Calculated results with some random noise added

{"compound": "InGaZnO4 (IGZO)", "space_group": "P2/m", "system": "defect pair of gallium on the zinc site and tungsten at the indium position, ordered alloy", "method": "approximate hybrid DFT (HSE06)", "E_bind for Ga_Zn[+] + W_In[+] ⇌ (Ga_Zn-W_In)[2+] (positive means attraction) [eV]": -0.02}
{"compound": "HfZrO4", "space_group": "Pc", "system": "Ga on Hf's site next to Sc on Hf's site, an ordered alloy", "method": "approximate hybrid DFT (HSE06)", "remark": "Ga_Hf–Sc_Hf(-4) can rearrange into a lower defect; some electrons of Ga_Hf–Sc_Hf(-4) may be the host's own; the host may rearrange around Ga_Hf–Sc_Hf(-4); some electrons of Ga_Hf(-3) may be the host's own; the host may rearrange around Ga_Hf(-3)", "E_bind for Ga_Hf[3-] + Sc_Hf[-] ⇌ (Ga_Hf-Sc_Hf)[4-] (positive means attraction) [eV]": -0.28}
{"compound": "4H-SiC", "space_group": "P63mc", "system": "C on Si's site next to interstitial O", "method": "approximate hybrid DFT (HSE06)", "remark": "C_Si–O_i can rearrange into a lower defect", "E_bind for E_F at midgap (positive means attraction) [eV]": 0.89}
{"compound": "diamond cubic silicon", "space_group": "Fd-3m", "system": "defect pair of carbon on a lattice site and sulfur on a lattice site", "method": "approximate hybrid DFT (HSE06)", "E_bind for neutral pair from neutral constituents (positive means attraction) [eV]": 1.63}
{"compound": "wurtzite GaN", "space_group": "P63mc", "system": "Ca on Ga's site next to a vacancy of Ga", "method": "approximate hybrid DFT (HSE06)", "remark": "the host may rearrange around Ca_Ga–v_Ga(0); Ca_Ga–v_Ga can rearrange into a lower defect", "E_bind for Ca_Ga[-] + V_Ga[+] ⇌ (Ca_Ga-V_Ga)[0] (positive means attraction) [eV]": 2.09}
{"compound": "molybdenite (molybdenum disulfide)", "space_group": "P63/mmc", "system": "defect pair of carbon at the sulfur position and a molybdenum-site vacancy", "method": "approximate hybrid DFT (HSE06)", "remark": "C_S–v_Mo can rearrange into a lower defect", "E_bind for C_S[0] + V_Mo[0] ⇌ (C_S-V_Mo)[0] (positive means attraction) [eV]": 2.59}
{"compound": "α-alumina", "system": "defect pair of hafnium at the aluminum position and lanthanum at the aluminum position", "method": "approximate hybrid DFT (HSE06)", "E_bind for Hf_Al[+] + La_Al[+] ⇌ (Hf_Al-La_Al)[2+] (positive means attraction) [eV]": 0.43}
{"compound": "HfO2 (hafnium oxide)", "space_group": "Pca21", "system": "defect pair of carbon at the oxygen position and titanium at the hafnium position", "method": "approximate hybrid DFT (HSE06)", "E_bind for C_O[2+] + Ti_Hf[0] ⇌ (C_O-Ti_Hf)[2+] (positive means attraction) [eV]": 2.2}